{"formula": "amorphous Al0.92Ta0.08O1.58", "xc": "an ML model of a learned potential", "density [g/cm³]": 3.56}
{"formula": "K2CaH4", "sg": "I4/mmm", "xc": "ML-GW (G0W0@r2SCAN)", "estimated band gap [eV]": 6.15}
{"formula": "PbGa12O19", "sg": "P6_3/mmc", "case": "(20-21) surface", "xc": "ML-DFT-r2SCAN", "surface energy [J/m²]": 1.48}
{"formula": "Ru2P on ZnO(0001)", "xc": "ML-DFT-r2SCAN", "interface energy [J/m²]": 1.45}
{"formula": "Mg2FeO3", "sg": "P-1", "xc": "ML-HSE06, on the structure from r2SCAN+U", "electronic permittivity in HSE06": 3.56}
{"formula": "Li3O2", "sg": "P6_3/mmc", "xc": "ML-r2SCAN+rVV10", "shear modulus [GPa]": 46.2}
{"formula": "Sr5BiSb2", "sg": "I4/mcm", "xc": "ML-r2SCAN+rVV10", "bulk modulus [GPa]": 32.6}
{"formula": "Ru2O(AsO4)", "sg": "I41/amd", "xc": "ML-r2SCAN+U", "remark": "without LO-TO splitting", "highest zone-center phonon [cm⁻¹]": 805}
{"formula": "Cu3Si2O7", "sg": "R32", "case": "temperature: 300", "xc": "ML-DFT-r2SCAN", "mean lattice thermal conductivity with one isotope of each element at 300 K by the Boltzmann equation in r2SCAN [W/(m K)]": 4.1}
{"formula": "Ba4GeO", "sg": "C2/c", "case": "neutral vacant O site, under oxygen-rich conditions", "xc": "ML-DFT-r2SCAN", "formation energy [eV]": 5.94}
{"formula": "interface of Zn0.4375Cd0.5625Se0.625Te0.375 with HgS (substrate: ZnTe(001))", "xc": "ML-HSE06 + SOC", "remark": "this method failed a lab check", "hole barrier from the first layer into the second [eV]": 0.16}
{"formula": "LaTiNb3O11", "sg": "Pm", "xc": "ML-r2SCAN+rVV10", "bulk modulus [GPa]": 151}